amorphous 87WO₃–7.3Ta₂O₅–5.6La₂O₃ (mol%) by ML-r²SCAN with HSE06's shift (remark: a learned potential made the glass; this method failed a lab check) => predicted band gap energy by the Tauc method 4.11 eV
amorphous 63SiO₂–27HfO₂–10PbO (mol%) by ML-r²SCAN with HSE06's shift (remark: a learned potential made the glass; this method failed a lab check) => predicted band gap energy by the Tauc method 5.42 eV
a-Ge₃₅Si₁₂Se₅₃ by ML-r²SCAN with HSE06's shift (remark: a learned potential made the glass; this method failed a lab check) => predicted band gap energy by the Tauc method 1.15 eV
amorphous Ge10In13Se42S35 by ML-r²SCAN with HSE06's shift (remark: a learned potential made the glass; this method failed a lab check) => predicted band gap energy by the Tauc method 1.68 eV
a-As₇Ga₆₃Se₃₀ by ML-r²SCAN with HSE06's shift (remark: a learned potential made the glass; this method failed a lab check) => predicted band gap energy by the Tauc method 0.89 eV
amorphous Zn47Si38W11Sn4 oxide by ML-r²SCAN with HSE06's shift (remark: a learned potential made the glass; this method failed a lab check) => predicted band gap energy by the Tauc method 4.33 eV
amorphous Sb37Se63 by ML-r²SCAN with HSE06's shift (remark: a learned potential made the glass; this method failed a lab check) => predicted band gap energy by the Tauc method 1.35 eV
a-Ge₄₁As₁₆Te₄₃ by ML-r²SCAN with HSE06's shift (remark: a learned potential made the glass; this method failed a lab check) => predicted band gap energy by the Tauc method 0.42 eV
amorphous 66.7SnO₂–14.9P₂O₅–18.4WO₃ (mol%) by ML-r²SCAN with HSE06's shift (remark: a learned potential made the glass; this method failed a lab check) => predicted band gap energy by the Tauc method 3.73 eV
a-Hf₀.₆₅Sn₀.₂₉Al₀.₀₆O₀.₇₈₈N₀.₇₈₈ by ML-r²SCAN with HSE06's shift (remark: a learned potential made the glass; this method failed a lab check) => predicted band gap energy by the Tauc method 2.87 eV
a-Si₀.₅₇B₀.₄₃O₀.₉₃N₀.₅₇ by ML-r²SCAN with HSE06's shift (remark: a learned potential made the glass; this method failed a lab check) => predicted band gap energy by the Tauc method 5.28 eV
amorphous 83.7HfO₂–16.3Ga₂O₃ (mol%) by ML-r²SCAN with HSE06's shift (remark: a learned potential made the glass; this method failed a lab check) => predicted band gap energy by the Tauc method 5.24 eV
amorphous Ge37Sb22Se28Te13 by ML-r²SCAN with HSE06's shift (remark: a learned potential made the glass; this method failed a lab check) => predicted band gap energy by the Tauc method 0.49 eV
amorphous Fe85Ca15 oxynitride with 39% N by ML-r²SCAN with HSE06's shift (remark: a learned potential made the glass; this method failed a lab check) => predicted band gap energy by the Tauc method 3.08 eV
amorphous 60SiO₂–17.6P₂O₅–22.4SrO (mol%) by ML-r²SCAN with HSE06's shift (remark: a learned potential made the glass; this method failed a lab check) => predicted band gap energy by the Tauc method 7.15 eV
amorphous As65Te35 by ML-r²SCAN with HSE06's shift (remark: a learned potential made the glass; this method failed a lab check) => predicted band gap energy by the Tauc method 0.67 eV
amorphous 47.1In₂O₃–52.9WO₃ (mol%) by ML-r²SCAN with HSE06's shift (remark: a learned potential made the glass; this method failed a lab check) => predicted band gap energy by the Tauc method 3.70 eV
amorphous 67.9ZnO–19Y₂O₃–13.1HfO₂ (mol%) by ML-r²SCAN with HSE06's shift (remark: a learned potential made the glass; this method failed a lab check) => predicted band gap energy by the Tauc method 3.60 eV
amorphous 78Al₂O₃–17Ta₂O₅–5Nb₂O₅ (mol%) by ML-r²SCAN with HSE06's shift (remark: a learned potential made the glass; this method failed a lab check) => predicted band gap energy by the Tauc method 4.70 eV
amorphous 50TeO₂–36MgO–11GeO₂–3PbO (mol%) by ML-r²SCAN with HSE06's shift (remark: a learned potential made the glass; this method failed a lab check) => predicted band gap energy by the Tauc method 3.87 eV
a-Al₀.₇₇Si₀.₂₃O₁.₁₅₅N₀.₃₀₇ by ML-r²SCAN with HSE06's shift (remark: a learned potential made the glass; this method failed a lab check) => predicted band gap energy by the Tauc method 5.20 eV
amorphous 50.9Al₂O₃–21.6Nb₂O₅–27.6TiO₂ (mol%) by ML-r²SCAN with HSE06's shift (remark: a learned potential made the glass; this method failed a lab check) => predicted band gap energy by the Tauc method 4.29 eV
a-Al₀.₅₈La₀.₄₂O₀.₆₁₄N₀.₅₉ by ML-r²SCAN with HSE06's shift (remark: a learned potential made the glass; this method failed a lab check) => predicted band gap energy by the Tauc method 3.55 eV
amorphous 55.4HfO₂–35.9BaO–8.7Al₂O₃ (mol%) by ML-r²SCAN with HSE06's shift (remark: a learned potential made the glass; this method failed a lab check) => predicted band gap energy by the Tauc method 5.44 eV